At the ML-DFT (r2SCAN) level, amorphous Si89Ti9Ta2 oxynitride with 6% N (remark: a learned potential made the glass) shows an E_form of -2.80 eV per atom.
According to ML-DFT (r2SCAN), glassy yttrium silicon scandium oxide (Si/(Y+Si+Sc) = 0.4, Sc/(Y+Si+Sc) = 0.1) (remark: a learned potential made the glass) has an E_form of -3.45 eV per atom.
At the ML-r²SCAN+D3 level, amorphous Sb31Si18S51 (remark: a learned potential made the glass) shows an E_form of -0.39 eV per atom.
According to ML-DFT (r2SCAN), amorphous As53Al35La12 oxide (remark: a learned potential made the glass) has an E_form of -2.56 eV per atom.
At the ML-DFT (r2SCAN) level, glassy aluminum yttrium scandium oxide (Al0.52Y0.28Sc0.2O1.5) (remark: a learned potential made the glass) shows an E_form of -3.41 eV per atom.
At the ML-r²SCAN+D3 level, glassy Te-As-Si (25 at.% As and 14 at.% Si, balance Te) (remark: a learned potential made the glass) shows an E_form of 0.07 eV per atom.
At the ML-r²SCAN+D3 level, glassy Ge-Te-Ga-Sb (20 at.% Te, 8 at.% Ga and 6 at.% Sb, balance Ge) (remark: a learned potential made the glass) shows an E_form of -0.03 eV per atom.
According to ML-DFT (r2SCAN), glassy SiTaAlON (13.3 at.% Si, 13 at.% Ta, 8.8 at.% Al, 50.7 at.% O and 14.3 at.% N) (remark: a learned potential made the glass) has an E_form of -2.48 eV per atom.
At the ML-DFT (r2SCAN) level, glassy SiSrON (28.7 at.% Si, 12.9 at.% Sr, 35.1 at.% O and 23.4 at.% N) (remark: a learned potential made the glass) shows an E_form of -2.28 eV per atom.
According to ML-r²SCAN+D3, glassy Te-Se-Ga-Si (27 at.% Se, 13 at.% Ga and 13 at.% Si, balance Te) (remark: a learned potential made the glass) has an E_form of -0.18 eV per atom.
According to ML-r²SCAN+D3, glassy S-Ge-Si (39 at.% Ge and 20 at.% Si, balance S) (remark: a learned potential made the glass) has an E_form of -0.21 eV per atom.
At the ML-DFT (r2SCAN) level, amorphous Si82Sr18 oxide (remark: a learned potential made the glass) shows an E_form of -2.99 eV per atom.
At the ML-DFT (r2SCAN) level, glassy strontium silicon lanthanum oxide (Si/(Sr+Si+La) = 0.43, La/(Sr+Si+La) = 0.06) (remark: a learned potential made the glass) shows an E_form of -3.21 eV per atom.
According to ML-DFT (r2SCAN), glassy GaTiON (40.8 at.% Ga, 1.7 at.% Ti, 43.1 at.% O and 14.4 at.% N) (remark: a learned potential made the glass) has an E_form of -1.85 eV per atom.
At the ML-r²SCAN+D3 level, glassy Se-Si-Te (22 at.% Si and 22 at.% Te, balance Se) (remark: a learned potential made the glass) shows an E_form of -0.22 eV per atom.
At the ML-r²SCAN+D3 level, glassy Se-Ga-Sb (14 at.% Ga and 4 at.% Sb, balance Se) (remark: a learned potential made the glass) shows an E_form of -0.14 eV per atom.
At the ML-DFT (r2SCAN) level, amorphous Al53Si26Sr13La8 oxide (remark: a learned potential made the glass) shows an E_form of -3.18 eV per atom.
At the ML-r²SCAN+D3 level, glassy Se-Ge-Si (34 at.% Ge and 9 at.% Si, balance Se) (remark: a learned potential made the glass) shows an E_form of -0.21 eV per atom.
At the ML-r²SCAN+D3 level, glassy Te-Ga (16 at.% Ga, balance Te) (remark: a learned potential made the glass) shows an E_form of -0.03 eV per atom.
According to ML-r²SCAN+D3, glassy As-Sb-Ge-Te (23 at.% Sb, 19 at.% Ge and 18 at.% Te, balance As) (remark: a learned potential made the glass) has an E_form of 0.07 eV per atom.
At the ML-DFT (r2SCAN) level, glassy gallium aluminum titanium oxide (Al/(Ga+Al+Ti) = 0.25, Ti/(Ga+Al+Ti) = 0.1) (remark: a learned potential made the glass) shows an E_form of -2.57 eV per atom.
At the ML-r²SCAN+D3 level, glassy Sb-S-Si (32 at.% S and 20 at.% Si, balance Sb) (remark: a learned potential made the glass) shows an E_form of -0.18 eV per atom.
According to ML-DFT (r2SCAN), amorphous Sr52As48 oxynitride with 27% N (remark: a learned potential made the glass) has an E_form of -2.12 eV per atom.
According to ML-r²SCAN+D3, glassy Te-Sb-Si (16 at.% Sb and 10 at.% Si, balance Te) (remark: a learned potential made the glass) has an E_form of 0.05 eV per atom.